AuCu on top of 3C-SiC(001) was studied in ML-DFT (r2SCAN), where its interface energy equals 1.25 J/m².
TiCu on Si(111), with segregated Zn was studied in ML-DFT (r2SCAN), where its interface energy equals -0.18 J/m².
Ni2Si on 3C-SiC(110) was studied in ML-DFT (r2SCAN), where its interface energy equals 2.35 J/m².
ZrAl3 on top of β-Ga2O3(-201) was studied in ML-DFT (r2SCAN), where its interface energy equals -2.59 J/m².
Within ML-DFT (r2SCAN), ScSb on AlGaSb2(110) is found to have an interface energy of 0.64 J/m².
Within ML-DFT (r2SCAN), Ba on top of ZnO(000-1) is found to have an interface energy of -3.43 J/m².
Within ML-DFT (r2SCAN), TaMoN on top of AlN(0001) is found to have an interface energy of 0.63 J/m².
Within ML-DFT (r2SCAN), NbPt2 on top of InAs(001) is found to have an interface energy of 1.06 J/m².